Calculated results with some random noise added

[approximate HSE06] monoclinic hafnium dioxide, Sc_Hf–Y_Hf: association energy (Sc_Hf^{-} + Y_Hf^{-} → (Sc_Hf-Y_Hf)^{2-}, positive = bound) = 0.07 eV